Machine-learning estimates, not calculations

Al2O3 (R-3c), S migration by the interstitial mechanism, corundum, charge 0
functional: ML-predicted HSE06
migration barrier: 1.46 eV

diamond-cubic carbon, migration of the bromine interstitial, triply positive
functional: ML-estimated HSE06
migration barrier: 5.05 eV

monoclinic zirconium(IV) oxide, migration of the molybdenum interstitial, net charge +6
functional: ML-r2SCAN
migration barrier: 2.29 eV

rock-salt zirconium(III) nitride, diffusion of nitrogen-site aluminum via nitrogen vacancies
functional: ML-predicted r2SCAN
migration barrier: 4.46 eV

HfSiO4 (I41/amd), As migration by the interstitial mechanism, zircon-type, charge +1
functional: ML-r2SCAN
migration barrier: 0.63 eV

monoclinic hafnium(IV) oxide, migration of the arsenic interstitial, singly positive
functional: ML-estimated r2SCAN
migration barrier: 2.57 eV

zinc-blende cadmium(II) telluride, diffusion of cadmium-site tantalum via cadmium vacancies, singly positive
functional: ML-estimated HSE06
migration barrier: 1.57 eV

ZnSe (F-43m), P migration by the interstitial mechanism, zinc-blende, charge +1
functional: estimated r2SCAN
migration barrier: 0.72 eV

garnet Y3Al5O12, diffusion of oxygen-site nitrogen via oxygen vacancies, triply positive
functional: estimated r2SCAN
migration barrier: 1.31 eV

Cu2O (Pn-3m), Zn migration by the interstitial mechanism, cuprite, charge +2
functional: ML-estimated HSE06
migration barrier: 0.34 eV

wurtzite aluminium nitride, migration of the yttrium interstitial, singly positive
functional: estimated r2SCAN
migration barrier: 1.4 eV

InP (F-43m), Mn migration by the vacancy mechanism, zinc-blende, on In's site, paired with a vacancy of In, charge +1
functional: surrogate r2SCAN
migration barrier: 2.09 eV

α-quartz germanium(IV) oxide, migration of the carbon interstitial, doubly positive
functional: ML-predicted HSE06
migration barrier: 1.26 eV

β-gallium sesquioxide, migration of the manganese interstitial, net charge 0
functional: ML-estimated r2SCAN
migration barrier: 0.23 eV

SiC (P63mc), Fe migration by the vacancy mechanism, 4H, on Si's site, paired with a vacancy of Si, charge +1
functional: ML-predicted HSE06
migration barrier: 5.31 eV

rhombohedral lithium metatantalate, migration of the ruthenium interstitial, singly positive
functional: ML-estimated HSE06
migration barrier: 1.82 eV